None of the values below was calculated or measured; each is a machine-learned estimate of what the named method would yield. Some random noise has been added.

Going by surrogate HSE06, the pair binding energy (neutral charge states, negative if unbound) for SiGe, ordered as zinc blende (the real alloy is random) with Sn at a site normally held by Si sitting right next to the H interstitial should be 0.2 eV.
The overall binding energy that surrogate HSE06 assigns to the dopant-decorated vacancy ZnGe3V in Si (remark: all defects neutral) is 3.05 eV.
For the vacancy-dopant cluster Ga2SV in Si (remark: all defects neutral), we find the surrogate HSE06 overall binding energy to be 5.67 eV.
The attachment energy (one extra neutral interstitial joining a neutral cluster, positive if bound) for the Cl_i defect trapped by the vacancy-dopant cluster Al3V in germanium, according to surrogate HSE06, is about 4.3 eV.
Evaluating the interstitial-to-cluster binding energy for Na at an interstitial site trapped by a complex of one vacancy and one In on adjoining lattice sites in Ge (Fd-3m) (remark: all defects neutral) with surrogate HSE06 gives 1.8 eV.
Here the neutral-state binding energy for a single Be atom replacing Si and W at a site normally held by Si in adjacent positions in the Si lattice is given by surrogate HSE06 as 0.69 eV.
